Surrogate-model predictions

We ran ML-r²SCAN+rVV10 on the Ce(111)/ruthenium diboride-structured RuB2(110) interface (remark: this method has passed no lab check, and failed one on pairs that react) and found that its work of separation is 3.76 J m⁻².
We ran ML-r²SCAN+rVV10 on an Os(10-10)/tetragonal YSi2(001) junction and found that its work of separation is 4.7 J m⁻².